Learned estimates of DFT results for possibly hypothetical materials (not calculations)

## Lu2Cr3Sb5O15 (space group R3c)
ML-r2SCAN+U results
effective mass of electrons: 2.75 m_0

## tetragonal Y2Ni9Si (space group P4/mmm)
ML-r2SCAN results
estimated energy gap: 0.00 eV

## Ti5PtC6 (space group C2/m), Ti and Pt on each other's sites, charge: 0
ML-r2SCAN results
energy cost of swapping two nearby atoms: 0.35 eV

## monoclinic MgTi2O2(AsO4)2 (space group P21/c), antisite titanium on the magnesium sublattice, at the chemical potential limit most favorable to the defect
ML-r2SCAN with HSE06 band edges results
remark: further charges may be stable
defect formation energy E^f for a mid-gap Fermi level: -0.32 eV